Surrogate-model predictions

Within ML-predicted HSE06, one C atom in place of a host Ga atom next to a single Co interstitial in wurtzite GaN is found to have a binding energy associated with C_Ga(+1) + Co_i(+1) + 2 e⁻ → C_Ga–Co_i(0) of 1.58 eV.
Within ML-predicted HSE06, Sr on Al's site next to a vacancy of O in θ-Al2O3 is found to have a binding energy for Sr_Al(-1) + v_O(+2) → Sr_Al–v_O(+1) of 2.89 eV.
W on Hf's site next to interstitial Mn in monoclinic HfO2 (space group P21/c) was studied in estimated HSE06, where its energy gain upon W_Hf(0) + Mn_i(0) → W_Hf–Mn_i(0) equals 0.54 eV.
Within estimated HSE06, a complex of an Al_Ge substitution and substitutional In on the Ge sublattice in diamond-cubic Ge is found to have a binding energy when E_F lies at the valence band's top of -0.12 eV.
Substitutional Si on the Zn site and the Ti_Zn substitutional defect side by side in zinc-blende ZnTe was studied in ML-HSE06, where its binding energy, neutral complex from neutral partners equals 0.29 eV.
Within ML-predicted HSE06, interstitial Ni paired with an O_i interstitial in monoclinic ZrO2 is found to have a reaction energy gain for Ni_i(+2) + O_i(0) → Ni_i–O_i(+2) of 0.28 eV.
Within estimated HSE06, B substituting for C next to an extra, interstitial H atom in C (space group Fd-3m) is found to have an energy released by the reaction B_C(-1) + H_i(0) → B_C–H_i(-1) of -0.21 eV.
The Li_In-Te_P complex in zinc-blende InP was studied in surrogate HSE06, where its binding energy when E_F lies at mid-gap equals 1.09 eV.
Within ML-HSE06, a nearest-neighbor pair of a Re_Cd substitution and gallium at a tellurium site in zinc-blende CdTe (space group F-43m) is found to have a fixed-charge binding energy (q = +2) of 0.17 eV.
Within ML-predicted HSE06, a complex of C substituting for O and a K atom at an interstitial site in zincite (ZnO) is found to have a reaction energy gain for C_O(-1) + K_i(+1) → C_O–K_i(0) of 0.82 eV.
A single Sn atom replacing Si with a single B atom replacing C as its nearest neighbour in 4H-SiC was studied in estimated HSE06, where its energy lowering upon pairing, B_C(0) + Sn_Si(0) → B_C–Sn_Si(0) equals 0.44 eV.
A complex of Ge in place of one Ti atom and substitutional W on the Sr sublattice in antiferrodistortive SrTiO3 was studied in ML-estimated HSE06, where its reaction energy gain for Ge_Ti(0) + W_Sr(+3) → Ge_Ti–W_Sr(+3) equals 0.07 eV.
Al on Si's site next to Ba on Si's site in sinoite (Si2N2O) was studied in estimated HSE06, where its binding energy (positive if they attract) (Al_Si(0) + Ba_Si(+1) → Al_Si–Ba_Si(+1)) equals 0.98 eV.
Within ML-estimated HSE06, the Hf-on-Al substitution in the first coordination shell of one C atom in place of a host La atom in rhombohedral LaAlO3 is found to have a binding energy (attraction positive) for C_La(-1) + Hf_Al(+1) → C_La–Hf_Al(0) of 0.87 eV.
The Sn_Si-Ti_Si complex in β-Si3N4 (space group P63/m) was studied in ML-predicted HSE06, where its binding energy of the -1 complex equals 0.01 eV.
A Lu atom occupying a W site paired with a Li_i interstitial in 2H-WSe2 (space group P63/mmc) was studied in ML-predicted HSE06, where its pair binding energy for a Fermi level at the conduction band's bottom equals 0.85 eV.
The Hf_In-Y_In pair in InGaZnO4 (space group P2/m) (an ordered alloy) was studied in surrogate HSE06, where its complex binding energy for total charge +1 equals 0.15 eV.
Within ML-HSE06, a nearest-neighbor pair of Y at a Hf site and Fe in place of one Zr atom in HfZrO4 (space group Pc) (an ordered alloy) is found to have a binding energy (positive if they attract) (Fermi level at the host's own trapped hole's level) of 0.29 eV.
The Cr_i-H_i pair in SiGe, ordered as zinc blende (the real alloy is random) was studied in ML-predicted HSE06, where its fixed-charge binding energy for Cr_i(+1) + H_i(-1) → Cr_i–H_i(0) equals 1.11 eV.
Zr in place of one Ga atom next to a F_i interstitial in beta-Ga2O3 was studied in surrogate HSE06, where its binding energy at E_F = the host's own trapped hole's level equals 0.12 eV.
Within ML-predicted HSE06, Mg on Ga's site next to a vacancy of Ga in zinc-blende GaP is found to have a binding energy (positive if they attract) (Mg_Ga(-1) + v_Ga(0) + h⁺ → Mg_Ga–v_Ga(0)) of 1.03 eV.
An iron atom at an interstitial site beside selenium substituting for silicon in silicon was studied in ML-predicted HSE06, where its binding energy when E_F lies at the conduction band's bottom equals 0.57 eV.
Within surrogate HSE06, one Ca atom in place of a host In atom with the Ga-on-In substitution as its nearest neighbour in bixbyite In2O3 (space group Ia-3) is found to have a binding energy (positive if they attract) (between neutral defects) of 0.36 eV.
The first-neighbour pair formed by a single O interstitial and substitutional Be on the Si site in α-quartz SiO2 was studied in ML-estimated HSE06, where its fixed-charge binding energy for Be_Si(-2) + O_i(0) → Be_Si–O_i(-2) equals 0.65 eV.